Estimated by a model fitted to DFT

Compound, Method, Remark, Result
Cmcm TlI(010) on C2/m AlWO4(20-1), surrogate r2SCAN+rVV10, -, separation work 0.3 J m-2
tetragonal FePt(101)/fcc Au(110), surrogate r2SCAN+rVV10, -, separation work 2.6 J m-2
Pnma LaYO3(100) on Pnma LaScO3(001), surrogate r2SCAN+rVV10, -, separation work 2.7 J m-2
I-4 Zr3Te(100) on P-6m2 TaN(10-10), surrogate r2SCAN+rVV10, -, separation work 2.6 J m-2
I4/mcm Co2B(101) on Cmcm NiB(110), surrogate r2SCAN+rVV10, -, separation work 4.3 J m-2
Pmc21 AlGaN2(010) [wurtzite (10-10)] on C2/m MnPS3(001), surrogate r2SCAN+rVV10, -, separation work 0.5 J m-2
Pnma GeSe(100) on P-31m Li2ZrF6(10-10), surrogate r2SCAN+rVV10, -, separation work 0.3 J m-2
C2/m CoGe(110) on Fm-3m TiN(100), surrogate r2SCAN+rVV10, -, separation work 2.4 J m-2
hexagonal ZnS(0001)A [4H polytype]/trigonal HfS₂(0001), surrogate r2SCAN+rVV10, -, separation work 0.1 J m-2
Os(0001)/Si-terminated W₅Si₃(110), surrogate r2SCAN+rVV10, "this method has passed no lab check, and failed one on pairs that react", ideal work of separation (W_sep) 4.2 J m-2
cubic CoSi₂(110)/cubic MgSe₂(110), surrogate r2SCAN+rVV10, this method failed a lab check: work of separation, separation work 1.5 J m-2
P-3m1 Co2AlSi2(11-20) on P4/mmm FePt(101), surrogate r2SCAN+rVV10, -, separation work 3.5 J m-2
Ni(001)/α-silicon nitride-type Si₃N₄(0001), surrogate r2SCAN+rVV10, this method failed its lab check, ideal work of separation (W_sep) 3 J m-2
δ-Ni₂Si(001)/tetragonal Nb₅Te₄(110), surrogate r2SCAN+rVV10, -, separation work 1.8 J m-2
fcc Pb(100)/orthorhombic Sb₂S₃(101), surrogate r2SCAN+rVV10, this method failed a lab check: work of separation, separation work 0.4 J m-2
hexagonal MoC(10-10)/β-BeO₂H₂(001), surrogate r2SCAN+rVV10, this method failed a lab check: work of separation, separation work 0.6 J m-2